Surrogate-model predictions

| Formula | Functional | Remark | Result |
|---|---|---|---|
| Pnma SrH2(100) on P21/m HfSe3(101) | surrogate r2SCAN+rVV10 | - | work per unit area to separate the interface into two free surfaces 0.81 J m⁻² |
| P4/mmm MnIr(112) on Pnma YScO3(110) | surrogate r2SCAN+rVV10 | this method failed a lab check: work of separation | work per unit area to separate the interface into two free surfaces 1.69 J m⁻² |
| VFeSb (100)/CaS (100) interface | surrogate r2SCAN+rVV10 | - | work per unit area to separate the interface into two free surfaces 1.34 J m⁻² |
| MnPt (001)/Nb (110) interface | surrogate r2SCAN+rVV10 | - | work per unit area to separate the interface into two free surfaces 4.44 J m⁻² |
| LaSn3 (100)/NaYS2 (0001) interface | surrogate r2SCAN+rVV10 | this method failed a lab check: work of separation | work per unit area to separate the interface into two free surfaces 0.45 J m⁻² |
| Ru (0001)/VRh3 (100) interface | surrogate r2SCAN+rVV10 | - | work per unit area to separate the interface into two free surfaces 5.49 J m⁻² |
| LiCoO2 (10-14)/cubic CsPbBr3 (110) interface | surrogate r2SCAN+rVV10 | - | work per unit area to separate the interface into two free surfaces 0.42 J m⁻² |
| Nb3Au (100)/Ag2F (10-10) interface | surrogate r2SCAN+rVV10 | - | work per unit area to separate the interface into two free surfaces 3.17 J m⁻² |
| NiSi2 (111)/Pt2Ge (10-11) interface | surrogate r2SCAN+rVV10 | - | work per unit area to separate the interface into two free surfaces 3.05 J m⁻² |
| Co2MnGe (100)/MgAl2O4 (100) interface | surrogate r2SCAN+rVV10 | this method failed a lab check: work of separation | work per unit area to separate the interface into two free surfaces 2.45 J m⁻² |
| TiIr3 (110)/TiSi2 (021) [Cmcm] interface | surrogate r2SCAN+rVV10 | - | work per unit area to separate the interface into two free surfaces 5.32 J m⁻² |
| NiS (02-21)/Ca3AsN (100) interface | surrogate r2SCAN+rVV10 | this method failed a lab check: work of separation | work per unit area to separate the interface into two free surfaces 1.23 J m⁻² |
| Zr (0001)–PtCoO2 (11−20) (delafossite type) interface | surrogate r2SCAN+rVV10 | this method has passed no lab check, and failed one on pairs that react | reversible work per unit area to separate the interface into two free surfaces 5.01 J m⁻² |
| YGe (010)/WSe2 (0001) interface | surrogate r2SCAN+rVV10 | this method failed a lab check: work of separation | work per unit area to separate the interface into two free surfaces 0.95 J m⁻² |
| P63/mmc Ti(10-11) on R-3m TlBiS2(01-12) | surrogate r2SCAN+rVV10 | this method failed a lab check: work of separation | work per unit area to separate the interface into two free surfaces 2.93 J m⁻² |
| P6222 NbSi2(10-11) on R-3m Bi(01-12) | surrogate r2SCAN+rVV10 | - | work per unit area to separate the interface into two free surfaces 1.43 J m⁻² |